Machine-learning estimates, not calculations

* silicon, nearest-neighbour pair of a single Pd atom replacing Si and an interstitial N atom: ML-HSE06 energy gain upon Pd_Si(0) + N_i(+1) → Pd_Si–N_i(+1) 1.28 eV
* 4H-SiC, Sc on Si's site next to interstitial H: ML-predicted HSE06 energy lowering upon pairing, Sc_Si(-1) + H_i(+1) → Sc_Si–H_i(0) 1.69 eV
* cubic InP in F-43m, nearest-neighbor pair of Te in place of one P atom and Sn at an In site: estimated HSE06 binding energy (positive if they attract) (Fermi level at mid-gap) -0.48 eV
* polar orthorhombic HfO2, nearest-neighbor pair of a Sn_Hf substitution and a C_Hf substitution: estimated HSE06 binding energy of the -6 complex 0.16 eV
* bixbyite In2O3 in Ia-3, Mg occupying one In site with the O_i defect as its nearest neighbour: surrogate HSE06 fixed-charge binding energy (q = 0) 1.13 eV
* zinc-blende CdTe, complex of a Br atom occupying a Te site and I on the Te site: ML-HSE06 binding energy (positive if they attract) (Br_Te(+1) + I_Te(+1) → Br_Te–I_Te(+2)) -0.18 eV
* alpha-Al2O3 in R-3c, single Ti atom replacing Al adjacent to P substituting for O: ML-predicted HSE06 pair binding energy (P_O(+2) + Ti_Al(+1) → P_O–Ti_Al(+3)) -0.28 eV
* Hf0.5Zr0.5O2 in hafnia's polar orthorhombic form, with Hf and Zr in alternate (001) planes, nearest-neighbor pair of a hafnium vacancy and a Ge_Hf substitution: surrogate HSE06 binding energy of the pair in charge state -1 0.64 eV
* wurtzite GaN, missing gallium atom next to a lithium interstitial: ML-predicted HSE06 neutral complex dissociation energy 3.62 eV
* monoclinic ZrO2 in P21/c, nearest-neighbor pair of K in place of one Zr atom and Cl replacing an O atom: ML-predicted HSE06 energy gain upon Cl_O(+1) + K_Zr(-3) → Cl_O–K_Zr(-2) 1.41 eV
* zincite (ZnO), Al on Zn's site next to Nb on Zn's site: ML-estimated HSE06 binding energy evaluated at mid-gap -1.15 eV
* monoclinic Ga2O3, P on Ga's site next to Zr on Ga's site: ML-HSE06 binding energy for E_F pinned at the host's own trapped hole's level -0.52 eV